Properties predicted by machine learning for possibly hypothetical materials (not calculations)

When PtSn4 on SiGe(001) is calculated with ML-r2SCAN with HSE06 band edges (remark: this method failed a lab check), the barrier height ΦBn is 0.78 eV. When Ti2Pd3/GaN (000-1) is calculated with ML-r2SCAN with HSE06 band edges (remark: this method failed a lab check), the barrier height ΦBn is 0.85 eV. When HfMo2 on SiGe(110) is calculated with ML-r2SCAN with HSE06 band edges (remark: this method failed a lab check), the barrier height ΦBn is 0.54 eV. We ran ML-r2SCAN with HSE06 band edges on BaGe on AlP(110) (remark: this method failed a lab check) and found that its barrier height ΦBn is 0.60 eV. When Ta3Sb/SiGe (110) is calculated with ML-r2SCAN with HSE06 band edges (remark: this method failed a lab check), the barrier height ΦBn is 0.61 eV. We ran ML-r2SCAN with HSE06 band edges on Mo2B/Ga2AsP (001) (remark: this method failed a lab check) and found that its barrier height ΦBn is 1.00 eV. We ran ML-r2SCAN with HSE06 band edges on PdSn4 on AlN(000-1) (remark: this method failed a lab check) and found that its barrier height ΦBn is 2.96 eV. We ran ML-r2SCAN with HSE06 band edges on TaSn2/AlGaAs2 (001) (remark: this method failed a lab check) and found that its barrier height ΦBn is 1.04 eV. We ran ML-r2SCAN with HSE06 band edges on MoNi3 on β-Ga2O3(001) (remark: this method failed a lab check) and found that its barrier height ΦBn is 0.69 eV. When ZrNi2Si2/AlGaAs2 (001) is calculated with ML-r2SCAN with HSE06 band edges (remark: this method failed a lab check), the barrier height ΦBn is 0.97 eV. When HfPt3/AlGaSb2 (110) is calculated with ML-r2SCAN with HSE06 band edges (remark: this method failed a lab check), the barrier height ΦBn is 0.46 eV. We ran ML-r2SCAN with HSE06 band edges on ScRe2 on diamond(111) (remark: this method failed a lab check) and found that its barrier height ΦBn is 4.08 eV. When ScB2/diamond (001) is calculated with ML-r2SCAN with HSE06 band edges (remark: this method failed a lab check), the barrier height ΦBn is 4.09 eV. When Sc5Si3/Si (110), with interfacial Pd is calculated with ML-r2SCAN with HSE06 band edges (remark: this method failed a lab check), the barrier height ΦBn is 0.36 eV. When Zr2Ag/ZnO (000-1) is calculated with ML-r2SCAN with HSE06 band edges (remark: this method failed a lab check), the barrier height ΦBn is -0.13 eV. We ran ML-r2SCAN with HSE06 band edges on ZrC/CdTe (110) (remark: this method failed a lab check) and found that its barrier height ΦBn is 0.11 eV. We ran ML-r2SCAN with HSE06 band edges on CuS/Si (001) (remark: this method failed a lab check) and found that its barrier height ΦBn is 0.34 eV. When Pt2Sn3 on 4H-SiC(000-1) is calculated with ML-r2SCAN with HSE06 band edges (remark: this method failed a lab check), the barrier height ΦBn is 1.23 eV. We ran ML-r2SCAN with HSE06 band edges on VRh on AlN(10-10) (remark: this method failed a lab check) and found that its barrier height ΦBn is 2.74 eV. When ScGa/CdZnTe2 (001) is calculated with ML-r2SCAN with HSE06 band edges (remark: this method failed a lab check), the barrier height ΦBn is 0.57 eV. We ran ML-r2SCAN with HSE06 band edges on HfGa3/Ga2AsSb (001) (remark: this method failed a lab check) and found that its barrier height ΦBn is 0.10 eV. We ran ML-r2SCAN with HSE06 band edges on Y5Si3 on SiGe(110) (remark: this method failed a lab check) and found that its barrier height ΦBn is 0.54 eV. We ran ML-r2SCAN with HSE06 band edges on Nb3Sb/O-terminated diamond (111) (remark: this method failed a lab check) and found that its barrier height ΦBn is 3.70 eV. We ran ML-r2SCAN with HSE06 band edges on ScGa3/GaN (0001) (remark: this method failed a lab check) and found that its barrier height ΦBn is 0.87 eV. When MgAu/Ge (001) is calculated with ML-r2SCAN with HSE06 band edges (remark: this method failed a lab check), the barrier height ΦBn is 0.55 eV. We ran ML-r2SCAN with HSE06 band edges on TiCo3/GaAs (001) (remark: this method failed a lab check) and found that its barrier height ΦBn is 0.58 eV. We ran ML-r2SCAN with HSE06 band edges on RuB2/AlGaAs2 (110) (remark: this method failed a lab check) and found that its barrier height ΦBn is 0.76 eV. We ran ML-r2SCAN with HSE06 band edges on YC2/β-Ga2O3 (001) (remark: this method failed a lab check) and found that its barrier height ΦBn is -0.03 eV. We ran ML-r2SCAN with HSE06 band edges on TiSb/InGaP2 (001) (remark: this method failed a lab check) and found that its barrier height ΦBn is 0.72 eV. When NiAl on CdTe(110) is calculated with ML-r2SCAN with HSE06 band edges (remark: this method failed a lab check), the barrier height ΦBn is 0.11 eV. We ran ML-r2SCAN with HSE06 band edges on HfNi2Si2 on GaN(000-1) (remark: this method failed a lab check) and found that its barrier height ΦBn is 0.23 eV. When Ti2Ga/Si (001), with interfacial Se is calculated with ML-r2SCAN with HSE06 band edges (remark: this method failed a lab check), the barrier height ΦBn is 0.29 eV.